Q: What does ML-r2SCAN+rVV10 give for the hexagonal Nb4AlC3(0001)/orthorhombic Bi2MoO6(120) interface (remark: this method failed a lab check)?
A: The work of separation W_sep is 2.89 J/m^2.

Q: What does ML-r²SCAN give for Mn2Rh4Ti in P6_3/mmc?
A: The estimated energy gap is 0.00 eV.

Q: What does ML-HSE06 give for the Al_Sr defect in SrAlPS in R3m (remark: further charges may be stable)?
A: The (+1/0) level relative to the valence band maximum is 1.90 eV.

Task: estimate the ML-r²SCAN result for amorphous Ta57Nb18Al25 (remark: a learned potential made the glass).
Answer: formation energy -0.01 eV per atom

Task: estimate the ML-r2SCAN+rVV10 with HSE06 band edges result for TiAl(101) on Nb2O5(100) (B-type pentoxide structure).
Answer: barrier height ΦBn 0.33 eV

Task: estimate the ML-r²SCAN result for HfPd3Zn2 in P-3m1.
Answer: ΔEf -0.64 eV per atom

Q: What does ML-r2SCAN and r2SCAN+rVV10 give for IS2 in P-1?
A: The high-frequency dielectric constant is 6.19.

Task: estimate the ML-r2SCAN+rVV10 result for the cubic ZnGa2O4(110)/cubic HfO2(111) interface (remark: this method failed a lab check).
Answer: work of separation W_sep 1.75 J/m^2

Q: What does ML-r²SCAN give for a film of TaRh3 on AlSb(110)?
A: The interfacial energy σ is 0.29 J/m^2.

Task: estimate the ML-r²SCAN result for a single Al ↔ N site swap in cubic AlN in F-43m (charge: 0).
Answer: antisite pair formation energy (nearby sites) 14.38 eV

Task: estimate the ML-r2SCAN with HSE06's shift result for amorphous Ni68Ba32 oxide (remark: a learned potential made the glass; this method failed a lab check).
Answer: estimated optical band gap (Tauc) 3.62 eV

Task: estimate the ML-r2SCAN+rVV10 result for amorphous Se0.49Ga0.23S0.23Si0.05 (remark: a learned potential made the glass).
Answer: density ρ 3.87 g/cc

Task: estimate the ML-r²SCAN result for BaSe in Fm-3m (temperature: 300).
Answer: isotopically pure average lattice thermal conductivity at 300 K (r2SCAN, BTE) 9.7 W/m·K

Q: What does ML-r²SCAN give for Sr2GePtAuC in Pm?
A: The ΔEf is -0.64 eV per atom.

Task: estimate the ML-r²SCAN result for Y3Ir8In(11-20) in R3m.
Answer: WF 4.19 eV

Q: What does ML-r2SCAN with hybrid band edges give for amorphous YN on Si (remark: a learned potential made the glass; this method failed a lab check)?
A: The conduction band offset (YN relative to Si) is 0.26 eV.

Q: What does ML-r2SCAN+D4 give for Na4ThTe4 in P-3m1?
A: The G is 10.8 GPa.

Task: estimate the ML-r2SCAN+rVV10 result for Pm-3m LiTl(110) on P-4m2 InGaAs2(100) [zincblende (110)] (remark: this method failed a lab check).
Answer: work of separation W_sep 1.12 J/m^2

Task: estimate the ML-r2SCAN+rVV10 with HSE06 band edges result for a Pd(110) contact to 1L-PbI2 (remark: this method failed a lab check).
Answer: barrier height ΦBn 0.88 eV

Q: What does ML-r²SCAN give for BaLi2Se2 in Pnma?
A: The G is 23.0 GPa.

Task: estimate the ML-r2SCAN+rVV10 result for the L12 ThRh3(110)/cubic ScPt(111) interface, coincidence cell 2 (remark: this method failed a lab check).
Answer: work of separation W_sep 4.11 J/m^2

Q: What does ML-HSE06 + spin-orbit coupling give for the junction between ZnS0.5625Te0.4375 and Cd0.75Mg0.25Se (substrate: CdS0.5625Se0.4375(001)) (remark: this method failed a lab check)?
A: The valence band offset (ZnS0.5625Te0.4375 relative to Cd0.75Mg0.25Se) is 0.67 eV.

Task: estimate the ML-HSE06 + spin-orbit coupling result for the junction between AlAs and Al0.8125Ga0.1875As0.25P0.75 (substrate: GaAs(110)) (remark: this method failed a lab check).
Answer: valence band offset (AlAs relative to Al0.8125Ga0.1875As0.25P0.75) 0.15 eV

Task: estimate the ML-r²SCAN result for amorphous Te0.38Se0.37Ge0.16Sb0.09 (remark: a learned potential made the glass).
Answer: static dielectric constant 18.8